# Output of a DFT surrogate for materials that may not exist (not first-principles results)

compound & space group & theory & θ_Debye [K] \\
\hline
Ga8Cr4Sc & #139 & ML-r²SCAN & 391 \\
NaTlBi2Ti2O8 & P21 & ML-r2SCAN+rVV10 & 295 \\
Al4NbZrGe2 & #166 & ML-r²SCAN & 459 \\
Ca4Sn3Rh4Au3 & P1 & ML-r²SCAN & 237 \\